triclinic Rh2Ga13 in P-1 was studied in ML-r2SCAN, where its rms Fermi velocity equals 6.64 ×10⁵ m/s.